Estimates for ideal, clean interfaces

Within surrogate r2SCAN+rVV10, Os(101̄0)/MnPt(001) is found to have a work of separation W_sep of 5.11 J/m².

Within surrogate r2SCAN+rVV10, Bi(011̄2)/FeP₂(010) (remark: this method failed a lab check: work of separation) is found to have a work of separation W_sep of 1.15 J/m².

Within surrogate r2SCAN+rVV10, Cr(100)/hexagonal NbN(101̄0) is found to have a work of separation W_sep of 4.28 J/m².

Im-3m W(110) on P-6m2 MoC(11-20) was studied in surrogate r2SCAN+rVV10, where its work of separation W_sep equals 5.26 J/m².

NdB₆(111)/CaMg₂As₂(0001) was studied in surrogate r2SCAN+rVV10 (remark: this method failed a lab check: work of separation), where its work of separation W_sep equals 0.76 J/m².

Nb₃Pt(100)/Rb₂PtC₂(101̄0) was studied in surrogate r2SCAN+rVV10 (remark: this method failed a lab check: work of separation), where its work of separation W_sep equals 1.6 J/m².

Rb₃AuO(110)/Si(110) was studied in surrogate r2SCAN+rVV10, where its work of separation W_sep equals 0.68 J/m².

Fm-3m Ir(111) on Fm-3m Ir2P(100) was studied in surrogate r2SCAN+rVV10, where its work of separation W_sep equals 5.26 J/m².

Sr(101̄0)/Be(0001) was studied in surrogate r2SCAN+rVV10, where its work of separation W_sep equals 1.89 J/m².

P42/mnm TaO2(100) on P6222 NbSi2(10-10) was studied in surrogate r2SCAN+rVV10, where its work of separation W_sep equals 2.04 J/m².

Within surrogate r2SCAN+rVV10, NiGe(011)/TiSi(001) is found to have a work of separation W_sep of 2.2 J/m².

Within surrogate r2SCAN+rVV10, ThGe(100)/YCo₅(0001) is found to have a work of separation W_sep of 3.31 J/m².